These calculated values have been blurred a little, so none is exact

crystal, symmetry, system, theory, remark, result
α-quartz SiO2, -, complex of a Ge_Si substitution and substitutional Ge on the Si sublattice, approximate HSE06, -, neutral binding energy -0.46 eV
silicon, -, 1NN complex of one Sb atom in place of a host Si atom with P at a site normally held by Si, approximate HSE06, -, binding energy (positive if they attract) (P_Si(+1) + Sb_Si(+1) + e⁻ → P_Si–Sb_Si(+1)) -0.67 eV
ferroelectric orthorhombic HfO2, -, F on O's site next to Si on Hf's site, approximate HSE06, -, binding energy for F_O(+1) + Si_Hf(-2) → F_O–Si_Hf(-1) 0.78 eV
bixbyite In2O3, Ia-3, Si_In-Ti_In complex, approximate HSE06, -, binding energy (Fermi level at the conduction band's bottom) 0.08 eV
HfZrO4, Pc, "vacancy left by a missing Zr atom with Si occupying one Hf site as its nearest neighbour, an ordered alloy", approximate HSE06, the host may rearrange around Si_Hf–v_Zr(-1); Si_Hf–v_Zr can rearrange into a lower defect; the host may rearrange around v_Zr(-1); v_Zr can rearrange into a lower defect, binding energy for Si_Hf(0) + v_Zr(-1) → Si_Hf–v_Zr(-1) 1.23 eV
hexagonal GaN, -, nearest-neighbour configuration of substitutional Li on the Ga site and Zn on the Ga sublattice, approximate HSE06, -, binding energy (positive if they attract) (Li_Ga(0) + Zn_Ga(-1) → Li_Ga–Zn_Ga(-1)) 0.2 eV
β-Ga2O3, -, C_O-Ge_Ga pair, approximate HSE06, -, "binding energy, neutral complex from neutral partners 1.69 eV"
α-Al2O3, -, F on O's site next to Y on Al's site, approximate HSE06, -, "complex binding energy, F_O(-1) + Y_Al(0) → F_O–Y_Al(-1) 1.31 eV"
"hafnon, HfSiO4", -, Al replacing a Si atom next to a H interstitial, approximate HSE06, -, binding energy for all-neutral constituents 5.65 eV
C, Fd-3m, extra C atom between lattice sites and Sn on the C sublattice side by side, approximate HSE06, Sn_C–C_i(+1) may not be converged, binding energy (Fermi level at the valence band's top) 2.23 eV
β-Si3N4, -, carbon at a nitrogen site paired with substitutional magnesium on the silicon sublattice, approximate HSE06, C_N–Mg_Si(+3) can rearrange into a lower defect; C_N–Mg_Si can rearrange into a lower defect, binding energy of the +3 complex 1.39 eV